ML-r2SCAN + spin-orbit coupling predicts that F$_{2}$OS (#29) has a spin splitting ΔE$_{VB}$ of 0.04 meV.

ML-r2SCAN + spin-orbit coupling predicts that K3Y3ZrS8 (R-3m) has a spin splitting ΔE$_{VB}$ of 0.00 meV.

ML-r2SCAN + spin-orbit coupling gives Cs$_{4}$F$_{12}$Rb$_{2}$Sn$_{3}$ (#63) a spin splitting ΔE$_{VB}$ of 0.00 meV.

ML-r2SCAN + spin-orbit coupling predicts that CoGaRuTa (#216) has a spin splitting ΔE$_{VB}$ of 1.61 meV.

ML-r2SCAN + spin-orbit coupling predicts that CaK$_{2}$O$_{12}$P$_{4}$ (#82) has a spin splitting ΔE$_{VB}$ of 0.15 meV.

ML-r2SCAN + spin-orbit coupling predicts that CaAg2SnSe4 (Pmn21) has a spin splitting ΔE$_{VB}$ of 0.53 meV.

ML-r2SCAN + spin-orbit coupling gives Ag$_{2}$HfNa$_{2}$Se$_{4}$ (#21) a spin splitting ΔE$_{VB}$ of 13.45 meV.

ML-r2SCAN + spin-orbit coupling gives HISeTh (#160) a spin splitting ΔE$_{VB}$ of 91.43 meV.

ML-r2SCAN + spin-orbit coupling predicts that Ag2Cu(NO2)4 (P21/c) has a spin splitting ΔE$_{VB}$ of 0.00 meV.

ML-r2SCAN + spin-orbit coupling gives BiCs$_{2}$LaSe$_{4}$ (#10) a spin splitting ΔE$_{VB}$ of 0.00 meV.

ML-r2SCAN + spin-orbit coupling gives K7RbLi4Sb4O16 (C2/m) a spin splitting ΔE$_{VB}$ of 0.00 meV.

ML-r2SCAN + spin-orbit coupling gives Fr3CsS2 (Cmmm) a spin splitting ΔE$_{VB}$ of 0.00 meV.